ML-r2SCAN gives the (100) surface plane of LiIrS<sub>2</sub>O<sub>8</sub> (space group C2/m, monoclinic) an ionization potential of 6.72 eV. ML-r2SCAN+U gives the (110) surface plane of VO (vanadium monoxide) (space group P4<sub>2</sub>/mmc, tetragonal) an ionization potential of 2.80 eV. ML-r2SCAN+rVV10 predicts that the (010) surface plane of TiSnMnK<sub>6</sub>O<sub>4</sub>F<sub>8</sub> (space group C2/m, monoclinic) has an ionization potential of 2.72 eV. ML-r2SCAN+rVV10 predicts that the (11-1) surface plane of C<sub>14</sub>H<sub>20</sub>O<sub>3</sub>S (space group C2, monoclinic) has an ionization potential of 5.39 eV. ML-r2SCAN+rVV10 predicts that the (111) surface plane of Na<sub>6</sub>O<sub>9</sub>S<sub>2</sub> (space group Fm-3m, cubic) has an ionization potential of 4.75 eV. ML-r2SCAN predicts that the (100) surface of CdHfF6 (space group Fm-3m) has an ionization potential of 9.90 eV. ML-r2SCAN gives a (110)-oriented surface of monoclinic Ba2O4Th (space group C2) an ionization potential of 3.71 eV. ML-r2SCAN predicts that the (201) surface plane of V<sub>2</sub>KO<sub>5</sub> (space group Pmmn, orthorhombic) has an ionization potential of 4.53 eV. ML-r2SCAN gives the (310) surface plane of Sn<sub>2</sub>BaO<sub>5</sub> (space group C2/m, monoclinic) an ionization potential of 5.94 eV. ML-r2SCAN predicts that a (11-20)-oriented surface of rhombohedral ErMg3N3 (space group R-3) (remark: 4f levels left out) has an ionization potential of 3.38 eV. ML-r2SCAN gives the (01-15) surface plane of Bi<sub>2</sub>Ga<sub>2</sub>BaO<sub>7</sub> (space group R32, rhombohedral) an ionization potential of 5.56 eV. ML-r2SCAN gives the (001) surface plane of SnHgCs<sub>2</sub>Te<sub>4</sub> (space group I-42m, tetragonal) an ionization potential of 3.75 eV. ML-r2SCAN predicts that the (101) surface of RbNa2NbO4 (space group I-42m) has an ionization potential of 4.74 eV. ML-r2SCAN gives the (0001) surface plane of In<sub>2</sub>CaP<sub>2</sub> (space group P6<sub>3</sub>/mmc, hexagonal) an ionization potential of 4.57 eV. ML-r2SCAN predicts that the (100) surface plane of BaRb<sub>2</sub>F<sub>4</sub> (space group I4<sub>1</sub>/amd, tetragonal) has an ionization potential of 6.29 eV. ML-r2SCAN predicts that the (110) surface of GeSe2 (space group Ibam) has an ionization potential of 6.05 eV. ML-r2SCAN gives the (2-1-13) surface plane of TaCuS<sub>3</sub> (space group R-3, rhombohedral) an ionization potential of 5.82 eV. ML-r2SCAN+rVV10 gives the (110) surface of KNaCaSn (space group F-43m) an ionization potential of 2.52 eV. ML-r2SCAN predicts that the (12-31) surface plane of Tl<sub>3</sub>BO<sub>3</sub> (thallium(I) orthoborate) (space group P6<sub>3</sub>/m, hexagonal) has an ionization potential of 4.57 eV. ML-r2SCAN predicts that the (111) surface plane of TiGd<sub>2</sub>CaO<sub>6</sub> (space group P2<sub>1</sub>/c, monoclinic) has an ionization potential of 5.89 eV. ML-r2SCAN predicts that the (012) surface plane of NpCeRb<sub>2</sub>S<sub>4</sub> (space group P2/m, monoclinic) has an ionization potential of 2.48 eV. ML-r2SCAN gives the (101) surface plane of Ta<sub>3</sub>EuO<sub>9</sub> (space group P2<sub>1</sub>/m, monoclinic) an ionization potential of 7.35 eV. ML-r2SCAN gives the (010) surface plane of Li<sub>2</sub>CN<sub>2</sub> (lithium cyanamide) (space group Pnnm, orthorhombic) an ionization potential of 5.20 eV. ML-r2SCAN predicts that the (101) surface plane of CsRb<sub>2</sub>HoP<sub>2</sub>O<sub>8</sub> (space group P2, monoclinic) (remark: 4f levels left out) has an ionization potential of 4.77 eV.